Estimated by a model fitted to DFT

wurtzite AlN, Re in interstitial configuration carrying total charge +2 by ML-HSE06 → energy barrier for diffusion (excluding formation) 2 eV